Predictions of a model fitted to DFT (not calculations).

compound & symmetry & theory & ħω_p [eV] \\
\hline
Ti$_{2}$Se$_{2}$S & R$\bar{3}$m & ML-r2SCAN+rVV10 & 2.81 \\
Sc$_{3}$Mn$_{2}$Sn$_{3}$Ir & R$\bar{3}$m & ML-r2SCAN & 2.06 \\